Machine-learning estimates for materials that may not exist.

With ML-r2SCAN, we obtain for FrKGa3AgF12 in P-1 (temp. 300 K) an isotopically pure lattice thermal conductivity of 0.89 W/(m·K).

With ML-r2SCAN+U, we obtain for the potassium barium nickel fluoride K3BaNi2F9 in I-42d a hole eff. mass of 15.1 m₀.

With ML-r2SCAN+rVV10, we obtain for RbSi3As3 in Pmn21 a modulus of rigidity of 19.0 GPa.

With ML-r2SCAN+rVV10, we obtain for a-B–O–N (43.4 at.% B, 39.6 at.% O and 17 at.% N) (remark: a learned potential made the glass) a mass density ρm of 2.05 g/cm³.

With ML-r2SCAN, we obtain for AuGa on diamond(110) a specific interfacial energy of 4.05 J m⁻².

Calculations on the lithium gallium bismuth bromide Li4GaBi3Br16 in P21/c with ML-r2SCAN (remark: without LO-TO splitting) yield a top zone-centre optical mode of 320 cm⁻¹.

With ML-r2SCAN, we obtain for the scandium ruthenium antimonide ScRu2Sb in Fm-3m a ħω_p of 0.96 eV.

With an ML model of the study of a defect (r2SCAN, against HSE06's band edges), we obtain for the H interstitial (H_i) in copper cadmium germanium sulfide (Cu2CdGeS4) in I-4 (remark: further charges may be stable) a defect formation energy at mid-gap under the most favorable growth conditions of 1.64 eV.

Calculations on CuInI2Br2 in P1 with ML-r2SCAN+rVV10 yield a B0 of 14.5 GPa.

With ML-r2SCAN+rVV10 with HSE06 band edges, we obtain for Mo(110) on Bi2O3(−101) (bismite structure) a Schottky barrier height for electrons of 1.19 eV.

Calculations on a (001) slab of strontium lanthanum cobalt oxide Sr2LaCoO5 in Cm with ML-r2SCAN yield a surface energy σ of 0.84 J m⁻².

Calculations on Pt on O's site in Sn2Pt3O10 in Cm with ML-r2SCAN with HSE06 band edges (remark: further charges may be stable) yield an ε(0/-1) − Ev of 2.03 eV.